# Approximate values from a learned model for real and hypothetical materials (not first-principles results)

Crystal & Space group & Functional & Remark & Result \\
\hline
VLi$_4$CsO$_5$ & P$\bar{1}$ & ML-DFT-r2SCAN & - & mean electron effective mass 16.3 electron masses \\
amorphous Si30Se31Ti39 & - & ML-r²SCAN with HSE06's shift & a learned potential made the glass; this method failed a lab check & estimated Tauc gap 2.25 eV \\
1L-ZrNCl contacted by ZrTe$_2$ & - & ML-r²SCAN+rVV10 with HSE06 band edges & this method failed a lab check & electron barrier 0.40 eV \\
InMg$_2$La$_9$ & P4/mmm & ML-DFT-r2SCAN & - & plasma frequency 2.83 eV \\